Estimates for ideal, clean interfaces

When hexagonal Cr2AlC(0001) deposited on tetragonal GeO2(100) is calculated with ML-predicted r2SCAN+rVV10 (remark: this method failed a lab check: work of separation), the work of separation W_sep is 3.2 J m⁻². We ran ML-predicted r2SCAN+rVV10 on the Co2Si-type Ni2Si(101)/Co(0001) interface (remark: this method has passed no lab check, and failed one on pairs that react) and found that its work of separation W_sep is 4.2 J m⁻². We ran ML-predicted r2SCAN+rVV10 on P4/nmm PrOBr(001) on F-43m GaP(110) and found that its work of separation W_sep is 0.2 J m⁻². When Pm-3m TiRe(110) on Pnma MoO3(100) is calculated with ML-predicted r2SCAN+rVV10 (remark: this method failed a lab check: work of separation), the work of separation W_sep is 3.1 J m⁻². When Pm-3m CoGa(110) on I-42d CuAlS2(101) is calculated with ML-predicted r2SCAN+rVV10 (remark: this method failed a lab check: work of separation), the work of separation W_sep is 1.1 J m⁻². When cubic NdS(100) deposited on cubic LaH2(110) is calculated with ML-predicted r2SCAN+rVV10, the work of separation W_sep is 0.9 J m⁻². We ran ML-predicted r2SCAN+rVV10 on orthorhombic Ba3GeO(010) deposited on cubic AlP(100) and found that its work of separation W_sep is 1.9 J m⁻². When tetragonal Cu2CdGeTe4(001) deposited on tetragonal TmOI(001) is calculated with ML-predicted r2SCAN+rVV10, the work of separation W_sep is 0.2 J m⁻². When orthorhombic Zr2Se(100) deposited on cubic Cu(111) is calculated with ML-predicted r2SCAN+rVV10, the work of separation W_sep is 1.9 J m⁻². When tetragonal Zr2Ni(211) deposited on orthorhombic LaRh(010) is calculated with ML-predicted r2SCAN+rVV10, the work of separation W_sep is 2.4 J m⁻². We ran ML-predicted r2SCAN+rVV10 on P-62m Pt2Ge(10-11) on Fm-3m CaO(100) (remark: this method failed a lab check: work of separation) and found that its work of separation W_sep is 1.4 J m⁻². We ran ML-predicted r2SCAN+rVV10 on Pnma TiSi(210) on Pm-3m TmAu(100) and found that its work of separation W_sep is 2.7 J m⁻². We ran ML-predicted r2SCAN+rVV10 on P42/mnm V8N(100) on I4/mmm ZrAl3(001) and found that its work of separation W_sep is 4.4 J m⁻². When Cmcm YSi(001) on Fm-3m Fe3Al(100) is calculated with ML-predicted r2SCAN+rVV10, the work of separation W_sep is 2.7 J m⁻². When cubic PmPo(100) deposited on tetragonal NbRu(101) is calculated with ML-predicted r2SCAN+rVV10, the work of separation W_sep is 2.4 J m⁻². When Pm-3m LaSn3(100) on Fd-3m TiW(100) [bcc (100)] is calculated with ML-predicted r2SCAN+rVV10, the work of separation W_sep is 3.2 J m⁻². When Fm-3m PbSe(110) on I-42d AgInSe2(110) is calculated with ML-predicted r2SCAN+rVV10, the work of separation W_sep is 0.8 J m⁻². When tetragonal BaSrTi2O6(110) [perovskite (100)] deposited on tetragonal SrO2(001) is calculated with ML-predicted r2SCAN+rVV10, the work of separation W_sep is 0.6 J m⁻². We ran ML-predicted r2SCAN+rVV10 on cubic PbTiO3(100) deposited on tetragonal ZnGa2Se4(100) and found that its work of separation W_sep is 0.3 J m⁻². When hexagonal V2AlC(0001) deposited on tetragonal Ba3SiO5(110) is calculated with ML-predicted r2SCAN+rVV10 (remark: this method failed a lab check: work of separation), the work of separation W_sep is 1.9 J m⁻². We ran ML-predicted r2SCAN+rVV10 on orthorhombic Ta3S2(010) deposited on cubic Al(111) and found that its work of separation W_sep is 0.5 J m⁻². When monoclinic NbTe2(10-1) deposited on orthorhombic Si2N2O(100) is calculated with ML-predicted r2SCAN+rVV10 (remark: this method failed a lab check: work of separation), the work of separation W_sep is 1 J m⁻². When P-6m2 NbN(10-11) on Im-3m V(100) is calculated with ML-predicted r2SCAN+rVV10, the work of separation W_sep is 4.5 J m⁻². When orthorhombic NaMgF3(101) deposited on orthorhombic Rb2S3(010) is calculated with ML-predicted r2SCAN+rVV10, the work of separation W_sep is 0.7 J m⁻².